Machine-learning estimates, not calculations

Q: What does ML-predicted DFT (r2SCAN) give for interstitial Zr (Zr_i) diffusion in zinc telluride (q=+1)?
A: The migration barrier is 1.65 eV.

Task: estimate the estimated hybrid DFT (HSE06) result for interstitial Nb (Nb_i) diffusion in silicon nitride (P6_3/m) (β-phase, q=+1).
Answer: migration barrier 0.86 eV

Task: estimate the surrogate DFT (r2SCAN) result for interstitial Ta (Ta_i) diffusion in disilicon dinitride oxide (Cmc2_1) (orthorhombic, q=+1).
Answer: migration barrier 0.88 eV

Q: What does surrogate hybrid DFT (HSE06) give for interstitial Ge (Ge_i) diffusion in tungsten disulfide (P6_3/mmc) (bulk 2H, q=+1)?
A: The migration barrier is 1.17 eV.

Task: estimate the estimated DFT (r2SCAN) result for Cd migration by the vacancy mechanism in GeO2 (P42/mnm) (rutile, on Ge's site, paired with a vacancy of Ge, charge -6).
Answer: migration barrier 2.43 eV

Q: What does ML-hybrid DFT (HSE06) give for interstitial Si (Si_i) diffusion in titanium dioxide (I4_1/amd) (anatase, q=+2)?
A: The migration barrier is 1.34 eV.

Q: What does ML-estimated DFT (r2SCAN) give for vacancy-assisted diffusion of substitutional Co on C sites in silicon carbide (F-43m) (3C, q=+2)?
A: The migration barrier is 5.48 eV.

Q: What does surrogate DFT (r2SCAN) give for vacancy-assisted diffusion of substitutional Al on Si sites in nickel monosilicide (Pnma) (orthorhombic)?
A: The migration barrier is 1.65 eV.

Q: What does estimated DFT (r2SCAN) give for interstitial Cr (Cr_i) diffusion in zinc selenide (q=+3)?
A: The migration barrier is 1.16 eV.

Q: What does ML-hybrid DFT (HSE06) give for interstitial Ta (Ta_i) diffusion in beryllium oxide (P6_3mc) (wurtzite, q=+3)?
A: The migration barrier is 2.19 eV.

Q: What does surrogate hybrid DFT (HSE06) give for Cl migration by the vacancy mechanism in ZrO2 (P42/nmc) (tetragonal, on O's site, paired with a vacancy of O, charge +3)?
A: The migration barrier is 1.35 eV.

Task: estimate the surrogate DFT (r2SCAN) result for interstitial N (N_i) diffusion in yttrium fluoride (Pnma) (orthorhombic, q=+1).
Answer: migration barrier 0.95 eV